ML-r2SCAN+U gives FeAlF5 (iron aluminum fluoride) [Immm] a maximum phonon frequency of 764 1/cm.
ML-DFT (r2SCAN) gives K3ReO2(CN)4 [P-1] a maximum phonon frequency of 2216 1/cm.
ML-r2SCAN+U predicts that Zr2Mn6Al6V6O39 [C2/c] has a maximum phonon frequency of 977 1/cm.
ML-DFT (r2SCAN) predicts that Y2HfO5 (yttrium hafnium oxide) [Pnma] has a maximum phonon frequency of 765 1/cm.
ML-DFT (r2SCAN) gives SrC2 (strontium carbide) [C2/c] a maximum phonon frequency of 1751 1/cm.
ML-DFT (r2SCAN) predicts that Rb2Ti(IO3)6 [R-3] has a maximum phonon frequency of 857 1/cm.
ML-r2SCAN+rVV10 predicts that Sn3VO (tin vanadium oxide) [Pm-3m] has a maximum phonon frequency of 461 1/cm.
ML-DFT (r2SCAN) predicts that CaNH [Pnma] has a maximum phonon frequency of 3422 1/cm.
ML-r2SCAN+U gives SrUNbO6 (strontium uranium niobium oxide) [P-31c] a maximum phonon frequency of 725 1/cm.
ML-r2SCAN+U predicts that perovskite InCrO3 has a maximum phonon frequency of 711 1/cm.
ML-DFT (r2SCAN) predicts that intermetallic Rh2In [Pnma] has a maximum phonon frequency of 231 1/cm.
ML-r2SCAN+rVV10 gives Ag2TeO3 [C2/m] a maximum phonon frequency of 725 1/cm.
ML-r2SCAN+rVV10 gives Mo2TeN3 [P-6m2] a maximum phonon frequency of 713 1/cm.
ML-DFT (r2SCAN) predicts that Mg5Ga2Cu2Se2S7 [C2] has a maximum phonon frequency of 412 1/cm.
ML-DFT (r2SCAN) predicts that NZP-type RbZr2(PO4)3 has a maximum phonon frequency of 1232 1/cm.
ML-r2SCAN+rVV10 gives CdAl2Te4 (cadmium aluminum telluride) [Pm] a maximum phonon frequency of 373 1/cm.
ML-DFT (r2SCAN) predicts that CsDyO2 [R-3m] has a maximum phonon frequency of 500 1/cm.
ML-DFT (r2SCAN) gives Ba4YPa2BiO12 [C2] a maximum phonon frequency of 714 1/cm.
ML-r2SCAN+rVV10 gives Rb3Ce2USe6 (rubidium cerium uranium selenide) [C2/m] a maximum phonon frequency of 184 1/cm.
ML-DFT (r2SCAN) gives La3AcO3N2 [Pnma] a maximum phonon frequency of 581 1/cm.
ML-DFT (r2SCAN) predicts that NaLa7V2S2O22 [P21/m] has a maximum phonon frequency of 1114 1/cm.
ML-r2SCAN+U predicts that NiPt(GaO3)2 [R-3] has a maximum phonon frequency of 700 1/cm.
ML-r2SCAN+rVV10 predicts that RaSe2F10 [C2/c] has a maximum phonon frequency of 658 1/cm.
ML-r2SCAN+rVV10 predicts that ordered Ga0.875In0.125Sb [F-43m] has a maximum phonon frequency of 230 1/cm.
ML-r2SCAN+rVV10 gives Rb3KO2 [P-4m2] a maximum phonon frequency of 336 1/cm.
ML-DFT (r2SCAN) predicts that InGe3VS8 [R3m] has a maximum phonon frequency of 401 1/cm.
ML-DFT (r2SCAN) predicts that Mg17BeAg2Sn16P34 [P-3m1] has a maximum phonon frequency of 419 1/cm.
ML-DFT (r2SCAN) predicts that Li15Ag5As4S16 [I4mm] has a maximum phonon frequency of 464 1/cm.
ML-r2SCAN+rVV10 predicts that Ba6Te2O3S [C2/m] has a maximum phonon frequency of 377 1/cm.
ML-DFT (r2SCAN) predicts that intermetallic NbAgHg3Pt [C2221] has a maximum phonon frequency of 217 1/cm.
ML-DFT (r2SCAN) predicts that Th3Ni4Ge4 [Immm] has a maximum phonon frequency of 255 1/cm.
ML-r2SCAN+U gives ZrTiNi2O6 (zirconium titanium nickel oxide) [I-4] a maximum phonon frequency of 752 1/cm.